# Neural-network predictions for materials that may not exist

Calculations on the point defect Pd_Cd in tetragonal CdCu2SiTe4 (I-42m, No. 121) with ML-DD-RSH-CAM (remark: further charges may be stable) yield a (+1/0) donor level above the valence band of 0.17 eV.
Calculations on V vacancy in LaV3O9 (P21/m) with ML-HSE06 (remark: further charges may be stable) yield a (+1/0) donor level above the valence band of 1.42 eV.
With ML-DD-RSH-CAM, we obtain for Mg on Zn's site in MgZn2O3 (R-3m) (remark: further charges may be stable) a (+1/0) donor level above the valence band of 0.92 eV.
With ML-HSE06, we obtain for the point defect H_i in triclinic CuC6N5H4 (P1, No. 1) (remark: further charges may be stable) a (+1/0) donor level above the valence band of 0.52 eV.
Calculations on the point defect P_N in tetragonal Cu2Ca5N4 (P4/ncc, No. 130) with ML-r²SCAN with HSE06 band edges (remark: further charges may be stable) yield a (+1/0) donor level above the valence band of 0.40 eV.
With ML-HSE06, we obtain for Sm on Ba's site in Ba2BiInS5 (Cmc21) (remark: further charges may be stable; 4f levels left out) a (+1/0) donor level above the valence band of 2.26 eV.
With ML-r²SCAN+rVV10 with HSE06 band edges, we obtain for the point defect Si_Ga in tetragonal AlGaSb2 (P-4m2, No. 115) (remark: further charges may be stable) a (+1/0) donor level above the valence band of 1.08 eV.
Calculations on the point defect H_i in monoclinic RuSi15B8P8 (C2, No. 5) with ML-r²SCAN with HSE06 band edges (remark: further charges may be stable) yield a (+1/0) donor level above the valence band of 0.95 eV.
With ML-HSE06, we obtain for the point defect Cr_Cu in trigonal Cu3Th3SN3O2 (P-3m1, No. 164) (remark: further charges may be stable) a (+1/0) donor level above the valence band of 1.11 eV.
With ML-r²SCAN with HSE06 band edges, we obtain for N on O's site in Bi2MgO6 (P42/mnm) (remark: further charges may be stable) a (+1/0) donor level above the valence band of 0.94 eV.
With ML-PBE0, we obtain for the point defect Al_Ge in trigonal GeO2 (P3121, No. 152) (remark: further charges may be stable) a (+1/0) donor level above the valence band of 0.76 eV.
Calculations on the point defect V_O in rhombohedral PrCsO2 (R-3m, No. 166) with ML-r²SCAN with HSE06 band edges (remark: further charges may be stable; 4f levels left out) yield a (+1/0) donor level above the valence band of 3.95 eV.
With ML-HSE06, we obtain for Ce on Bi's site in Bi4MgS7 (P-3m1) (remark: further charges may be stable) a (+1/0) donor level above the valence band of 0.62 eV.
With ML-r²SCAN with HSE06 band edges, we obtain for the point defect Al_Zr in monoclinic Zr3Sr2O8 (C2/m, No. 12) (remark: further charges may be stable) a (+1/0) donor level above the valence band of 1.26 eV.
With ML-HSE06, we obtain for the point defect F_S in hexagonal As4S3 (P63mc, No. 186) (remark: further charges may be stable) a (+1/0) donor level above the valence band of 0.95 eV.
Calculations on Zn on Cu's site in CuZn2GaS4 (I-42m) with ML-HSE06 (remark: further charges may be stable) yield a (+1/0) donor level above the valence band of 2.60 eV.
Calculations on the point defect N_S in rhombohedral SnInCo3S2 (R-3m, No. 166) with ML-r²SCAN with HSE06 band edges (remark: further charges may be stable) yield a (+1/0) donor level above the valence band of 0.25 eV.
Calculations on the point defect Sm_Zn in tetragonal ZnSiP2 (I-42d, No. 122) with ML-r²SCAN with HSE06 band edges (remark: further charges may be stable; 4f levels left out) yield a (+1/0) donor level above the valence band of 1.80 eV.
Calculations on the point defect Nb_Ti in monoclinic SnTiO4 (Cm, No. 8) with ML-HSE06 (remark: further charges may be stable) yield a (+1/0) donor level above the valence band of 3.08 eV.
With ML-HSE06, we obtain for B on Si's site in Ca4SiN4 (P21/c) (remark: further charges may be stable) a (+1/0) donor level above the valence band of 0.68 eV.
Calculations on the point defect P_S in monoclinic SiSeS (P21/c, No. 14) with ML-r²SCAN+rVV10 with HSE06 band edges (remark: further charges may be stable) yield a (+1/0) donor level above the valence band of 0.80 eV.
Calculations on the point defect V_Ba in monoclinic BaGe3IrO10 (C2, No. 5) with ML-HSE06 (remark: further charges may be stable) yield a (+1/0) donor level above the valence band of 0.53 eV.
With ML-DD-RSH-CAM, we obtain for the point defect H_i in rhombohedral GeTcO3 (R-3, No. 148) (remark: further charges may be stable) a (+1/0) donor level above the valence band of 1.59 eV.
With ML-r²SCAN with HSE06 band edges, we obtain for Ta on Sb's site in Sr3Ga3SbSi2O14 (P321) (remark: further charges may be stable) a (+1/0) donor level above the valence band of 1.28 eV.